# Learned estimates of DFT results for real and hypothetical materials

HgGa₄P₄S (R3m); ML-r2SCAN meta-GGA; Debye temperature of the mean phonon frequency 439 K
Sr₂ScSbPtWO₁₀ (P2₁/c); ML-r2SCAN+U; Debye temperature of the mean phonon frequency 655 K
Mg2AlMoO6 (P21/c); ML-r2SCAN+U; Debye temperature of the mean phonon frequency 776 K
Ba₂₃PdMo₈O₄₈ (P4/m); ML-r2SCAN meta-GGA; Debye temperature of the mean phonon frequency 540 K
Ag₂CdSnSe₂Te₂ (Pmma); ML-r2SCAN+rVV10; Debye temperature of the mean phonon frequency 207 K
La(OH)₂Cl (F-43m); ML-r2SCAN+rVV10; Debye temperature of the mean phonon frequency 1379 K
Zr₃ClN₄ (R-3m); ML-r2SCAN meta-GGA; Debye temperature of the mean phonon frequency 667 K
CaB2C2 (Pnnm); ML-r2SCAN meta-GGA; Debye temperature of the mean phonon frequency 1212 K
Ba₃AlCr₂BiO₁₁ (P4₂nm); ML-r2SCAN+U; Debye temperature of the mean phonon frequency 633 K
KCa4TaSi14O35 (P-1); ML-r2SCAN meta-GGA; Debye temperature of the mean phonon frequency 965 K
AgAlTeS (I2₁2₁2₁); ML-r2SCAN meta-GGA; Debye temperature of the mean phonon frequency 345 K
Sr3Ga2TiO9 (P-6m2); ML-r2SCAN meta-GGA; Debye temperature of the mean phonon frequency 581 K